Estimated by a model fitted to DFT

We ran estimated HSE06 on Cd-site Si with an adjacent Cd vacancy in the 0 charge state in CdTe (space group F-43m) (zinc-blende) and found that its activation energy for migration is 2 eV. We ran ML-predicted r2SCAN on Pt_int in the +2 charge state in LiTaO3 (rhombohedral) and found that its migration barrier is 2.14 eV. We ran estimated HSE06 on a nearest-neighbor pair of a Sn_Ga substitution and Re in place of one Ga atom in cubic GaAs and found that its binding energy (positive if they attract) (Re_Ga(+1) + Sn_Ga(+1) → Re_Ga–Sn_Ga(+2)) is -0.2 eV. When a nearest-neighbor pair of In on the Zn site and F replacing a Se atom in zinc-blende ZnSe is calculated with ML-estimated HSE06 (remark: shallow levels aren't counted), the +2/0 ionization level above the VBM is 1.58 eV. When one O atom in an interstitial position in the first coordination shell of the Sn_Ga substitutional defect in wurtzite GaN is calculated with ML-predicted HSE06, the pair binding energy at total charge -1 is 1.06 eV. When the Na_N–V_N complex in ZrN (rock-salt) is calculated with ML-estimated r2SCAN, the migration energy is 3.5 eV. When a Hf atom occupying a Zr site paired with interstitial Mn in monoclinic ZrO2 is calculated with ML-predicted HSE06, the complex binding energy with E_F at the conduction band's bottom is 0.08 eV. We ran estimated HSE06 on Pt on Si's site next to interstitial vanadium (V, which isn't a vacancy) in diamond cubic Si (space group Fd-3m) and found that its association energy for Fermi level in the middle of the gap (> 0 is attractive) is 1.24 eV. When a complex of Ca in place of one Ga atom and an extra, interstitial F atom in monoclinic Ga2O3 is calculated with ML-HSE06 (remark: shallow levels aren't counted), the 0/-1 level relative to the VBM is 1.23 eV. When the Cu_Hf-Ta_Zr complex in HfZrO4 (space group Pc) (an ordered alloy) is calculated with estimated HSE06, the binding energy (positive if they attract) (Fermi level at the host's own trapped hole's level) is 0.13 eV. We ran estimated HSE06 on Be at a site normally held by Si in the first coordination shell of substitutional Zn on the Si site in 4H-SiC (space group P63mc) and found that its binding energy (positive if they attract) (Be_Si(-2) + Zn_Si(-2) → Be_Si–Zn_Si(-4)) is -1.85 eV. We ran surrogate HSE06 on Na substituting for Zn beside Ba replacing a Zn atom in wurtzite ZnO (remark: shallow levels aren't counted) and found that its location of ε(0/-1) above the valence band edge is 0.27 eV. When As_int in the -1 charge state in litharge-type SnO is calculated with ML-HSE06, the migration barrier is 1.05 eV. We ran surrogate HSE06 on Cl at an O site next to Fe at an In site in bixbyite In2O3 (space group Ia-3) and found that its fixed-charge binding energy for Cl_O(+1) + Fe_In(0) → Cl_O–Fe_In(+1) is 0.24 eV. When interstitial H beside C replacing a Hf atom in monoclinic HfO2 is calculated with ML-HSE06, the binding energy for C_Hf(0) + H_i(-1) → C_Hf–H_i(-1) is 2.97 eV. When a nearest-neighbor pair of substitutional Li on the Si sublattice and As substituting for Si in alpha-quartz SiO2 (space group P3221) is calculated with ML-predicted HSE06, the binding energy (positive if they attract) (As_Si(+1) + Li_Si(0) → As_Si–Li_Si(+1)) is 1.27 eV. We ran ML-estimated HSE06 on K replacing a Mo atom next to an extra, interstitial Mn atom in 2H-MoS2 (space group P63/mmc) (remark: shallow levels aren't counted) and found that its thermodynamic charge transition level (+1/0) from the valence band is 0.08 eV. When interstitially diffusing Li in the +1 charge state in In0.5Ga0.5As, with In and Ga in alternate (001) planes (the real alloy is mostly random) is calculated with ML-predicted HSE06, the migration enthalpy is 0.52 eV. We ran ML-predicted HSE06 on a single C atom replacing O directly beside O at an interstitial site in α-Al2O3 and found that its binding energy in the neutral charge state is 3.3 eV. When Ca at a site normally held by Si in the first coordination shell of the B_Si substitutional defect in beta-Si3N4 (space group P63/m) is calculated with estimated HSE06, the binding energy (positive if they attract) (B_Si(0) + Ca_Si(+1) → B_Si–Ca_Si(+1)) is 1.48 eV. We ran estimated HSE06 on In replacing a Ge atom next to substitutional S on the O sublattice in quartz-type GeO2 and found that its binding energy (positive if they attract) (In_Ge(-1) + S_O(+2) → In_Ge–S_O(+1)) is 2.36 eV. We ran ML-estimated HSE06 on the nearest-neighbour configuration of an extra Cu atom between lattice sites and a single P atom replacing Te in ZnTe (space group F-43m) and found that its binding energy for P_Te(-1) + Cu_i(+1) → P_Te–Cu_i(0) is 0.69 eV. When As on N's site next to S on N's site in wurtzite AlN (space group P63mc) is calculated with surrogate HSE06, the binding energy evaluated at the valence band's top is -0.95 eV. We ran ML-HSE06 on In on Sn's site next to In on Sn's site in rutile SnO2 and found that its binding energy (positive if they attract) (In_Sn(-1) + In_Sn(0) → In_Sn–In_Sn(-1)) is 0.34 eV. We ran surrogate HSE06 on the Fe_i defect with Au substituting for Ge as its nearest neighbour in diamond-cubic Ge (remark: shallow levels aren't counted) and found that its thermodynamic charge transition level (0/-1) from the valence band is 0.43 eV. When the In-on-C substitution paired with In on the C sublattice at nearest-neighbour distance in diamond (C) is calculated with estimated HSE06 (remark: shallow levels aren't counted), the depth of the +2/+1 level below the CBM is 4.93 eV. We ran estimated HSE06 on B at a La site paired with N on the O site in hexagonal La2O3 and found that its binding energy (attraction positive) for B_La(0) + N_O(+2) → B_La–N_O(+2) is 1.4 eV. We ran estimated r2SCAN on Ta(i) [+1] in zinc-blende GaP and found that its migration barrier is 1.41 eV. We ran ML-estimated r2SCAN on Al(i) in the +3 charge state in InP (zinc-blende) and found that its migration barrier is 1.57 eV. When a P atom occupying an O site next to Zn in place of one Ga atom in InGaZnO4 (space group P2/m) (an ordered alloy) is calculated with ML-predicted HSE06, the binding energy with the Fermi level at the conduction band's bottom is -0.34 eV. When Pd in interstitial configuration [+1] in HfSiO4 (zircon-type) is calculated with ML-r2SCAN, the migration barrier is 0.5 eV.